Formula	Space group	Functional	Remark	Highest Γ-point phonon frequency [cm⁻¹]
PbCoWO5	C2/c	ML-r²SCAN+U	without LO-TO splitting	893
Ba3CaMnWO9	P63mc	ML-r²SCANh	without LO-TO splitting	847
trigonal Rb₃I₂Br	P3̄m1, trigonal	ML-r²SCAN+rVV10	without LO-TO splitting	122
tetragonal Zr₂Hf₆GeS₁₈	I4₁/amd, tetragonal	ML-r²SCAN0	without LO-TO splitting	410
trigonal La₂CF₂	P3̄m1, trigonal	ML-r²SCAN	without LO-TO splitting	448
Cu2CdSiTe2S2	C2	ML-r²SCAN	without LO-TO splitting	460
monoclinic Ti₂Mn₃Co₃O₁₆	Cm, monoclinic	ML-r²SCAN+U	without LO-TO splitting	798
orthorhombic TmLiGeO₄	Pnma, orthorhombic	ML-r²SCAN	without LO-TO splitting	848